| Crystal | Symmetry | Theory | Elastic modulus c44 [GPa] |
|---|---|---|---|
| Cr2Pt9Sb | P4/mmm | ML-DFT (r2SCAN) | 74.6 |
| Ti8Zn2C3N3 | Pnma | ML-DFT (r2SCAN) | 123.5 |
| Sr6Ta8Zn12Ge11Rh3 | P-4m2 | ML-DFT (r2SCAN) | 57.7 |
| SrLa3Si4 | Imm2 | ML-DFT (r2SCAN) | 34.7 |
| InGa2YS6 | C2/c | ML-DFT (r2SCAN) | 32.2 |
| Hf8Ti4In5Co6Ag10 | R-3m | ML-DFT (r2SCAN) | 44.8 |
| La2MnDySe6 | P21/c | ML-r2SCAN+rVV10 | 32.5 |
| Li2CoGeS4 | Pc | ML-DFT (r2SCAN) | 22.5 |
| Ca3AsGa3 | C2/m | ML-DFT (r2SCAN) | 36.1 |
| KBi4O8 | C2/m | ML-DFT (r2SCAN) | 20.6 |
| Si9Mo2W4O36 | P1 | ML-r2SCAN+rVV10 | 36.0 |
| TlHgSbTe3 | Cmc21 | ML-r2SCAN+rVV10 | 12.3 |
| Sc4SiAsSe2 | P2/m | ML-DFT (r2SCAN) | 69.2 |
| Y2TaZr4Si3 | P-4m2 | ML-DFT (r2SCAN) | 61.8 |
| Sr2Ru2TeSi | P4mm | ML-DFT (r2SCAN) | 19.4 |
| ZnIn2O4 | Fd-3m | ML-DFT (r2SCAN) | 76.8 |
| InAsTe3 | P212121 | ML-r2SCAN+rVV10 | 10.0 |
| AuK2SbS4 | I-42m | ML-DFT (r2SCAN) | 12.2 |
| BaMg3Pt2 | P6/mmm | ML-DFT (r2SCAN) | 27.1 |
| Y3Zn3As | P-6m2 | ML-DFT (r2SCAN) | 50.6 |
| Ba2Mg | I4/mmm | ML-r2SCAN+rVV10 | 8.8 |
| CaZnSnSe4 | I-4 | ML-r2SCAN+rVV10 | 11.3 |
| Zn2Co2Sb2SeS | P21/c | ML-DFT (r2SCAN) | 38.1 |
| ScYZn2In2 | P-3m1 | ML-DFT (r2SCAN) | 57.4 |
| BaAg2ZrTe4 | I222 | ML-r2SCAN+rVV10 and r2SCAN | 8.5 |
| Ni2VSb | Cmcm | ML-DFT (r2SCAN) | 52.4 |
| Sc4MnBi | C2/c | ML-DFT (r2SCAN) | 32.3 |
| Nb3Ni3Ag2Au | R3m | ML-DFT (r2SCAN) | 47.9 |
| BaSrAu3 | Cmcm | ML-DFT (r2SCAN) | 18.7 |
| Y6AlNi3Au2 | Amm2 | ML-DFT (r2SCAN) | 27.3 |
| U2Pd2Si | P4/mbm | ML-DFT (r2SCAN) | 39.6 |
| Cr3NbMn8 | P3m1 | ML-DFT (r2SCAN) | 82.7 |